# ML estimates for known or invented materials

| Formula | Symmetry | System | Functional | Remark | Result |
|---|---|---|---|---|---|
| B2Cr2O7 | P-1 | - | ML-r2SCAN+U | - | hole mass 3.11 m_e |
| (101̄7) C1 N1 Ti4 surface | R3̄m, rhombohedral | - | ML-DFT-r2SCAN | - | surface energy 2.16 J/m² |
| Cs2Hg2CdS4 | Pbcn | - | ML-r2SCAN+rVV10 | - | bulk modulus 21.8 GPa |
| MoP₂(010)/Ba₂OTe(001) | - | - | ML-r2SCAN+rVV10 with HSE06 band edges | this method failed a lab check | electron barrier 1.57 eV |
| ZrIr₃(110)/ZnTiO₃(0001) | - | - | ML-r2SCAN+rVV10 with HSE06 band edges | this method failed a lab check | electron barrier 1.07 eV |
| (112̄0) Ag3 Ba4 Ni20 surface | R3c, rhombohedral | - | ML-DFT-r2SCAN | - | work function 3.02 eV |
| melt-quenched amorphous Na-O-N (N/(N+O) = 0.26) | - | - | ML-r2SCAN+rVV10 | a learned potential made the glass | formation energy -1.06 eV/atom |
| Pt1 Rb7 S9 Zn1 | R3̄, rhombohedral | - | ML-DFT-r2SCAN | without LO-TO splitting | highest zone-center phonon frequency 429 cm⁻¹ |
| Rb2ZrBr6 | Fm-3m | (331) surface | ML-r2SCAN+rVV10 | - | ionization potential 6.83 eV |
| Ga2 La4 Si5 | P2/m, monoclinic | - | ML-DFT-PBEsol | - | shear modulus 55 GPa |
| Ac5 Br2 Cl3 S5 | P4/nmm, tetragonal | at 300 K | ML-DFT-r2SCAN | - | isotopically pure lattice thermal conductivity 1.63 W/(m K) |
| Au9 Rh1 Sc3 Sn3 Sr3 | I4mm, tetragonal | - | ML-DFT-r2SCAN | - | plasma frequency 3.33 eV |
| HfRu4P12 | Imm2 | - | ML-DFT-r2SCAN | - | plasma frequency 1.36 eV |
| strontium digermanide | Imma, orthorhombic | neutral Sr-site vacancy (V_{Sr}), Sr-rich | ML-DFT (LDA) | - | formation energy 2.92 eV |
| (201) N3 Nb1 Sr2 surface | C2/c, monoclinic | - | ML-DFT-r2SCAN | - | surface energy 1.07 J/m² |
| FrGdZnSe3 | Cmcm | Gd and Zn on each other's sites, charge: 0 | ML-DFT-r2SCAN | - | energy to exchange two nearby atoms 2.52 eV |
| C2 F12 Fe3 Ga1 O4 | Cm, monoclinic | - | ML-r2SCAN+rVV10 | - | formation energy -2.28 eV per atom |
| Ag1 La1 Pb2 | P4/mmm, tetragonal | - | ML-DFT-r2SCAN | - | resistivity at 300 K 25.2 μΩ cm |
| ZrSi2O6 | C2/c | - | ML-r2SCANh | - | electronic permittivity 2.88 |
| Al1 F6 K1 Li1 Rb1 | Pnma, orthorhombic | - | ML-DFT-r2SCAN | - | bulk modulus 46.8 GPa |
| R-3m CdCl2(0001) on R-3m TlBiTe2(0001) | - | - | ML-r2SCAN+rVV10 with HSE06 band edges | - | valence offset (film less substrate) -4.55 eV |
| Ir1 Mg6 Rh5 | Immm, orthorhombic | - | ML-DFT-r2SCAN | - | bulk modulus 134 GPa |
| (0001) gallium nitride surface | P3̄m1, trigonal | from the bulk band edges | ML-DFT-HSE06 | - | ionization potential 6.96 eV |
| Ag7 Al2 In6 Li2 Y1 | R3̄m, rhombohedral | - | ML-DFT-r2SCAN | - | estimated band gap 0.00 eV |
| Ni1 O6 Sb2 Ti1 | P2/c, monoclinic | - | ML-DFT-HSE06 | - | estimated band gap 3.13 eV |
| amorphous SiO₂–HfO₂ dielectric stack incorporating a layer of Li–Ta–O with cation fractions of 75% Li and 25% Ta | - | - | ML-DFT-r2SCAN | a learned potential made the glass; this method failed a lab check; the HfO2 is largely crystalline | threshold shift -0.818 V |
| PtSi(101)/rhombohedral InSe(0001) | - | - | ML-r2SCAN+rVV10 with HSE06 band edges | this method failed a lab check | electron barrier 0.07 eV |
| As1 B4 Sb3 | P4̄3m, cubic | Be-for-B substitution (Be_{B}), in the growth that favours it most | ML-r2SCAN+rVV10 with HSE06 band edges | further charges may be stable | formation energy with Fermi level in mid gap 0.24 eV |
| (100) ordered Mg₀.₂₅Cd₀.₇₅Te surface | P4̄3m, cubic | - | an ML model of the study of adsorption in HSE06 (starting from r2SCAN's structures) | - | adsorption energy of S by HSE06 0.76 eV |
| 4H-SiC(0001)/La₅Si₃ interface | - | - | ML-r2SCAN with HSE06 band edges | this method failed a lab check | electron barrier 1.06 eV |
| Ba2 Co1 F6 | I4/mmm, tetragonal | - | ML-r2SCAN+U and HSE06 | - | electronic permittivity 2.47 |
| Ba2 Cu2 Ga1 La1 O7 | Ima2, orthorhombic | - | ML-DFT-HSE06 | - | electronic permittivity 4.41 |